Output of a DFT surrogate for real and hypothetical materials.

According to ML-r2SCAN with HSE06 band edges, a S vacancy (V_S) in GeGa4P4S (R3m) (at the defect's most favorable μ limit) (remark: further charges may be stable) has a ΔHf (EF = E_VBM + Eg/2) of 1.7 eV.

According to ML-r2SCAN+rVV10 with HSE06 band edges, a SnS2(0001) (P-3m1)/K3P(0001) (P63/mmc) junction has a barrier height for holes going from the film to the substrate of -1.6 eV.